Learned estimates of DFT results (not calculations):

ML-r2SCAN meta-GGA run on NbRbB2O6 (Cmc21) finished: highest polar longitudinal frequency = 1506 cm-1
ML-r2SCAN+rVV10 run on Sn6PtBa2 (P-3m1) finished: density = 7.5 g/cm³
ML-r2SCAN meta-GGA run on IrYSi (Pnma) finished: vibrational free energy (200 K) = 14 meV/atom
ML-r2SCAN meta-GGA run on Au2Sn2Ni3Al (C2/m) finished: elastic constant (C66) = 51 GPa
ML-HSE06 hybrid DFT run on C7H6N4Zn (C2/c) finished: refractive index = 1.62
ML-r2SCAN with spin–orbit coupling run on SrBaC2N4 (P63/mmc) finished: valence spin splitting coefficient α = 0.000 eV Å
ML-r2SCAN meta-GGA run on RhK5O4 (Pmmn) finished: hole density of states mass = 20 m_e
ML-r2SCAN meta-GGA run on P6N (R-3m) finished: isochoric specific heat at 298 K = 0.72 J/(g K)
ML-r2SCAN meta-GGA run on Ca3InIr3Ru (P4mm) finished: sunlight absorbed by an opaque piece = 43 %
ML-r2SCAN meta-GGA run on W2RuPdSn2 (I-42d), at 300 K finished: four phonon percent of heat carrying phonons scattering = 2.7
ML-r2SCAN meta-GGA run on SrGa2SeS6 (P1) finished: refractive index = 2.3
ML-r2SCAN meta-GGA run on HfLi2K2S4 (C2/c) finished: electron density of states mass = 1.3 m_e
ML-r2SCAN meta-GGA run on GaMg2Sr4 (R-3m) finished: lowest plasmon = 9 eV
ML-r2SCAN+U run on LaBeB3O7 (Cmme), (001) surface finished: estimated gap at face = 4.2 eV
ML-r2SCAN+rVV10 run on C6Na3Li2N3O7 (P21) finished: mean sound speed = 3.1 km/s
ML-r2SCAN+rVV10 run on CuZn(110) on TiO2(001) (anatase structure) (remark: this method failed a lab check) finished: contact angle = 116 degrees
ML-r2SCAN+rVV10 shifted to the HSE06 gap run on VTaAg6S8 (P-4m2) finished: birefringence at 589 nm = 0.022
ML-r2SCAN meta-GGA run on In4HfSc3 (P4/mmm) finished: elastic constant (C11) = 132 GPa
ML-r2SCAN shifted to the HSE06 gap run on GaScCaO5 (C2/c) finished: birefringence at long wavelengths = 0.11
ML-r2SCAN+rVV10 run on B6H16Br6ZrN2S2 (P21/c) finished: formation energy with spin-orbit coupling = -0.5 eV/atom
ML-r2SCAN+U run on NiMg(BF3)2 (P-1) finished: distance to the next conduction band of its spin = 0.1 eV
ML-r2SCAN shifted to the HSE06 gap run on CdLi2O2 (I4/mmm) finished: birefringence at long wavelengths = 0.14
ML-r2SCAN and HSE06 run on Y3AsVS7 (P63) finished: highest polar longitudinal frequency = 404 cm-1
ML-r2SCAN meta-GGA run on PtZnSrO4 (Imma), (112)-oriented surface finished: estimated gap at face = 0.4 eV